# Neural-network predictions for possibly hypothetical materials (not simulated directly)

When SrCu₆Po₇ [P3̄m1] is calculated with ML-r2SCAN+rVV10, the predicted band gap is 0.00 eV.

When V₄ZrC₄(010) surface [P1̄] is calculated with ML-r2SCAN meta-GGA, the work function is 3.80 eV.

We ran ML-r2SCAN meta-GGA on Sn₁₄Ag₁₀Sb₉Se₆₇ glass (at.%) (remark: a learned potential made the glass) and found that its static dielectric constant is 19.7.

When ScP on diamond(110) is calculated with ML-r2SCAN meta-GGA, the interface energy is 4.17 J/m².